A fitted model's guesses for known or invented materials

Calculations on apatite-type Ba10(PO4)6S with ML-DFT (r2SCAN) yield a mean linear thermal expansion at 300 K of 13.1 ppm/K.